Surrogate-model predictions

| Formula | Functional | Remark | W_sep [J/m²] |
|---|---|---|---|
| β-Li3Sb (110) grown on tetragonal ZnSiAs2 (110) | ML-estimated r2SCAN+rVV10 | - | 1.01 |
| Cu (111)/C49-structured ZrSi2 (001) interface | ML-estimated r2SCAN+rVV10 | this method has passed no lab check, and failed one on pairs that react | 2.8 |
| Fm-3m CoSi2(111) on P6/mmm ScB2(10-11) | ML-estimated r2SCAN+rVV10 | - | 2.89 |
| Pnma NiGe(101) on P4/mbm Mo3B2(100) | ML-estimated r2SCAN+rVV10 | - | 3.94 |
| Pmmn CuTe(001) on I4/mmm Dy2O2Te(101) | ML-estimated r2SCAN+rVV10 | this method failed a lab check: work of separation | 0.39 |
| P4/nmm ZrS(001) on Fm-3m Co2FeAl(100) | ML-estimated r2SCAN+rVV10 | - | 2.08 |
| Pa-3 PdAs2(100) on P-4m2 InGaSb2(001) [zincblende (100)] | ML-estimated r2SCAN+rVV10 | this method failed a lab check: work of separation | 0.96 |
| cubic FeRh (110) grown on orthorhombic Zn2SnO4 (010) [spinel (110)] | ML-estimated r2SCAN+rVV10 | this method failed a lab check: work of separation | 3.67 |